# Learned estimates of DFT results for known or invented materials (not first-principles results)

ML-r²SCAN gives Cu3Ti16S33 in #166 an imaginary part of the dielectric constant due to interband transitions at 2 eV of 11.2.

ML-r2SCAN+rVV10 gives CH3I in #62 a cohesive energy per atom of 3.30 eV atom⁻¹.